Q: What does ML-r2SCAN give for CaCr4Zn5 in P4/mmm?
A: The speed of sound (longitudinal) is 4.83 km s⁻¹.

Task: estimate the ML-r2SCAN result for Li4Ga3Bi6Br3O14 in P2_1.
Answer: speed of sound (longitudinal) 3.36 km s⁻¹